Machine-learned estimates follow: all values approximate what the named method would give, and none is a calculation or measurement. Some random noise has been added.

In ML-estimated HSE06, the defect-defect binding energy associated with the 1NN complex of an interstitial Ni atom with Li at a site normally held by Al in Al2O3 (C2/m) (remark: all defects neutral) is 7.0 eV.
With exchange and correlation described by ML-estimated HSE06, the pair dissociation energy (energy needed to split the neutral pair into isolated neutral defects) for a single Ag atom replacing N and an extra S atom between lattice sites side by side in orthorhombic Si2N2O is 4.3 eV.
At the ML-estimated HSE06 level, the neutral binding energy (referenced to the two isolated neutral defects, positive if pairing is favoured) for a pair of adjacent defects in anatase TiO2 comprising the O interstitial and the Bi_O substitutional defect is about 3.2 eV.
Modelling a vacant O site adjacent to the Sn_Y substitutional defect in bixbyite Y2O3 with ML-estimated HSE06, one finds that the binding energy (cost of moving the two defects far apart, all species neutral) is about 1.2 eV.
